Machine-learning estimates, not calculations

Im-3m Cs(110) on Pm-3m Ca3BiN(110) | ML-r2SCAN+rVV10 (remark: this method failed a lab check: work of separation) | work of separation 0.3 J/m²
hexagonal Nb2AlC(0001)/cubic lead telluride (100) | ML-r2SCAN+rVV10 (remark: this method failed a lab check: work of separation) | work of separation 2.5 J/m²